Surrogate-model predictions

formula & space group & system & theory & migration barrier [eV] \\
\hline
hexagonal La$_{2}$O$_{3}$ & - & migration of the $\mathrm{Re_{La}}$–$\mathrm{V_{La}}$ pair, net charge -4 & surrogate r2SCAN & 2.08 \\
zinc-blende GaSb & - & diffusion of interstitial nitrogen, singly positive & surrogate r2SCAN & 0.8 \\
zinc-blende CdTe & - & diffusion of interstitial beryllium, doubly positive & ML-r2SCAN & 0.72 \\
zinc-blende ZnTe & - & diffusion of interstitial magnesium, doubly positive & ML-r2SCAN & 0.65 \\
rutile TiO$_{2}$ & - & diffusion of interstitial hydrogen, singly negative & ML-estimated HSE06 & 0.81 \\
zinc-blende InP & - & diffusion of interstitial sulfur, doubly negative & surrogate HSE06 & 1.18 \\
Sc2O3 & Ia-3 & Fe migration by the interstitial mechanism, bixbyite, charge +1 & ML-estimated r2SCAN & 1.04 \\
zinc-blende GaAs & - & diffusion of interstitial phosphorus, net charge 0 & ML-predicted HSE06 & 0.74 \\